Task: estimate the ML-r2SCAN meta-GGA result for Sc2PO (R-3m).
Answer: speed of sound (longitudinal) 7.85 km/s